Neural-network predictions for possibly hypothetical materials (not simulated directly):

Ca3 Ce2 Hf1 N6 (C2/m, #12)
functional: ML-r2SCAN meta-GGA
energy distance to the next-lowest conduction band with the same spin orientation: 0.00 eV

Sc6AuGa5 (Cmmm)
functional: ML-r2SCAN meta-GGA
worst-axis ρ0λ: 25.3 ×10⁻¹⁶ Ω m²

Ag1 Mg2 Zn7 (P-4m2, #115)
functional: ML-r2SCAN meta-GGA
ħω_p (intraband, unscreened): 7.10 eV

Ca6 Sc10 Y2 Zn1 (R-3, #148)
functional: ML-r2SCAN meta-GGA
cohesive energy: 3.19 eV/atom